Output of a DFT surrogate for materials that may not exist (not simulated directly).

| formula | method | remark | result |
|---|---|---|---|
| amorphous Ga0.7Hf0.3O1.65 on SiGe3 | ML-r2SCAN with hybrid band edges | a learned potential made the glass; this method failed a lab check | CBO (Ga0.7Hf0.3O1.65 relative to SiGe3) 0.81 eV |
| 4H-SiC channel with an In0.7Si0.3O1.65 dielectric | ML-r2SCAN with hybrid band edges | a learned potential made the glass; this method failed a lab check | CBO (In0.7Si0.3O1.65 relative to 4H-SiC) -1.48 eV |